Machine-learning estimates, not calculations

estimated HSE06 predicts that C on Ga's site next to interstitial Ga in wurtzite GaN (P63mc) has an association energy for C(Ga)⁺ + Ga(i)⁺ + 2 e⁻ -> (C(Ga)–Ga(i))⁰ (energy released on pairing) of 4.29 eV.
ML-estimated HSE06 predicts that a substitutional silicon impurity at the aluminum site complexed with a substitutional calcium impurity at the aluminum site (Si(Al)–Ca(Al)) in rhombohedral perovskite LaAlO3 has an association energy for Ca(Al)⁻ + Si(Al)⁺ -> (Ca(Al)–Si(Al))⁰ (energy released on pairing) of 0.3 eV.
ML-estimated HSE06 predicts that a nitrogen interstitial defect complexed with a substitutional tungsten impurity at the lanthanum site (N(i)–W(La)) in A-type La2O3 has an association energy for W(La)⁰ + N(i)⁻ -> (W(La)–N(i))⁻ (energy released on pairing) of 0.96 eV.
ML-HSE06 gives a substitutional chlorine impurity at the nitrogen site complexed with a substitutional arsenic impurity at the nitrogen site (Cl(N)–As(N)) in wurtzite AlN an association energy for As(N)⁺ + Cl(N)²⁺ -> (As(N)–Cl(N))³⁺ (energy released on pairing) of -0.7 eV.
ML-estimated HSE06 gives a substitutional molybdenum impurity at the gallium site complexed with a substitutional aluminum impurity at the gallium site (Mo(Ga)–Al(Ga)) in β-Ga2O3 (C2/m, monoclinic) (remark: shallow levels aren't counted) an E(2+/+) - E_VBM of 2.04 eV.
surrogate HSE06 gives interstitial Cl next to interstitial H in zinc-blende AlAs (F-43m) an association energy for Cl(i)⁺ + H(i)⁺ -> (Cl(i)–H(i))²⁺ (energy released on pairing) of 0 eV.
estimated HSE06 predicts that a substitutional tungsten impurity at the silicon site complexed with a substitutional indium impurity at the carbon site (W(Si)–In(C)) in 3C-SiC (F-43m, cubic) has an association energy for neutral pair from neutral constituents (energy released on pairing) of 1.95 eV.
estimated HSE06 predicts that a substitutional molybdenum impurity at the boron site complexed with a substitutional barium impurity at the boron site (Mo(B)–Ba(B)) in hexagonal BN (remark: shallow levels aren't counted) has an E(0/-) - E_VBM of 4.11 eV.
ML-predicted HSE06 predicts that La on Zr's site next to interstitial Zr in HfZrO4 (Pc) (an ordered alloy) has an association energy for La(Zr)⁻ + Zr(i)⁺ -> (La(Zr)–Zr(i))⁰ (energy released on pairing) of 0.57 eV.
surrogate r²SCAN predicts that diffusion of the Ti(Zn)-V(Zn) complex in wurtzite ZnO (net charge 0) has a migration barrier of 1.4 eV.
ML-predicted HSE06 predicts that a manganese interstitial defect complexed with a chlorine interstitial defect (Mn(i)–Cl(i)) in diamond cubic Si has an association energy for Cl(i)⁺ + Mn(i)⁰ -> (Cl(i)–Mn(i))⁺ (energy released on pairing) of 0.99 eV.
estimated r²SCAN predicts that Ti migration by the interstitial mechanism in Si3N4 (P63/m) (β-phase, charge +1) has a migration barrier of 0.89 eV.
estimated r²SCAN gives zirconium interstitial migration in bulk 2H-WS2 (net charge +4) a migration barrier of 1.46 eV.
ML-predicted HSE06 predicts that Sc on Zr's site next to interstitial Cu in monoclinic ZrO2 (P21/c) (remark: shallow levels aren't counted) has an E(0/2-) - E_VBM of 4.81 eV.
ML-HSE06 predicts that a copper interstitial defect complexed with a copper interstitial defect (Cu(i)–Cu(i)) in α-quartz SiO2 (P3221, trigonal) has an association energy for Cu(i)⁻ + Cu(i)⁺ -> (Cu(i)–Cu(i))⁰ (energy released on pairing) of 2.58 eV.
ML-predicted HSE06 gives a substitutional germanium impurity at the yttrium site complexed with a substitutional barium impurity at the yttrium site (Ge(Y)–Ba(Y)) in bixbyite Y2O3 an association energy for Ba(Y)⁻ + Ge(Y)²⁻ -> (Ba(Y)–Ge(Y))³⁻ (energy released on pairing) of -0.22 eV.